Estimates, from a fitted model

# ML-estimated band gap energy [eV]; ML-estimated atomic volume [Å³]; ML-estimated thermal conductivity [W/m·K]
Rb0.85K0.15PPbS4: 2.6, 27, 0.69
Nb3KTe4O16: 3.4, 15.2, 1.38
K3Zr3Ag3Sn2S13: 1.9, 24, 0.79
SrGeP2: 1.6, 24, 5.4
CdK2GeSe4: 2.5, 27, 0.85
BiSeCl: 1.5, 27, 0.98
lanthanum molybdenum nitride (LaMoN3): 1.1, 12.9, 7.6
holmium magnesium oxide (HoMgO3): 5.6, 11.4, 5.1
Dy4TiS4O4: 1.0, 17.3, 1.73
Ga2ZnGeSe6: 2.3, 25, 1.61
K2.98Cr2Tl0.02S12P3: 1.5, 25, 1.28
Tl2IS3 [Pbca]: 1.9, 29, 0.53
strontium vanadium cobalt sulfide (Sr2VCoS6): 0.8, 21, 1.03
potassium sodium niobium oxide (K0.01Na0.99NbO3): 3.5, 12.1, 3.23
Fe2Ca3Br2O5 [#139]: 2.1, 15.4, 4.85
TeS: 1.4, 28, 1.91